Calculated results with some random noise added

approximate r2SCAN gives interstitial boron diffusion in tetragonal O₂Zr in P4₂/nmc (q = +3) (remark: With this defect the whole of the smaller supercell can distort from the tetragonal structure, and fall in r2SCAN by 0.2 eV) a migration barrier (within the (0 0 1) plane) of 1.25 eV.

approximate HSE06 predicts that the indium-gallium pair (In_Ga–Ga_As) in zinc-blende AsGa in F4̄3m has a binding energy (positive if they attract) (Ga_As(-2) + In_Ga(0) → Ga_As–In_Ga(-2)) of -0.34 eV.